Approximate values: calculated results with some random noise added.

The value we adopt for the approximate r2SCAN with HSE06 band edges p-type Schottky barrier height of the NbSi2–ZnTe(001) interface (remark: this method failed a lab check: a barrier's change between two contacts on one III–V crystal; this method failed a lab check: a barrier's change between two nitrides or other such compounds on Si or Ge) is 1.09 eV.
For a Pa-3 PdAs2(110) contact on Fm-3m ZrO2(110) (remark: this method failed a lab check: a barrier's change between two metals on one substrate), the p-type Schottky barrier height at the approximate r2SCAN+rVV10 with HSE06 band edges level of theory is 3.86 eV.
Q: What is the approximate r2SCAN+rVV10 with HSE06 band edges p-type Schottky barrier height for an Im-3m Fe(110) contact on Pnma LaCrO3(100) (remark: this method failed a lab check: a barrier's change between two metals on one substrate)? A: about 2.4 eV.
For a P6_3/mmc Ti2AlN(0001) contact on P-3m1 HfSe2(0001) (remark: this method failed a lab check: a barrier's change between two metals on one substrate), the approximate r2SCAN+rVV10 with HSE06 band edges p-type Schottky barrier height is 0.64 eV.
Result for an Im-3m Mo(110) contact on P-4m2 Si3Ge(112) [diamond structure (110)] (remark: this method failed a lab check: a barrier's change between two metals on one substrate), approximate r2SCAN+rVV10 with HSE06 band edges level, p-type Schottky barrier height: 1.05 eV.
If approximate r2SCAN+rVV10 with HSE06 band edges is used for an Ag(100) contact to 1L ZrS3 (remark: the sheet didn't stay whole; this method failed a lab check: a barrier's change between two contacts, against spectra), the resulting p-type Schottky barrier height is about 0.98 eV.
The short answer is that the approximate r2SCAN with HSE06 band edges p-type Schottky barrier height for Ta2Si on Si(001), with segregated H (remark: this method failed its lab check) is 0.22 eV.
In the case of C2/m Nb6C5(11-1) on 4H SiC(10-10) (remark: this method failed a lab check: a barrier's change between two metals on one substrate), the p-type Schottky barrier height from approximate r2SCAN+rVV10 with HSE06 band edges is about 1.7 eV.
Question: For a crystalline ZrC electrode on ZrO2, interfacial oxygen 2 nm⁻² (remark: a learned potential made the glass; doubtful), what is the p-type Schottky barrier height in approximate r2SCAN with HSE06 band edges? Answer: 4.37 eV.
Based on approximate r2SCAN with HSE06 band edges, the p-type Schottky barrier height for the V3Rh–ZnTe(001) interface (remark: this method failed its lab check) is estimated at 1.1 eV.
Note on the RhSn2–InP(110) interface (remark: this method failed its lab check): p-type Schottky barrier height with approximate r2SCAN with HSE06 band edges is about 1.0 eV.
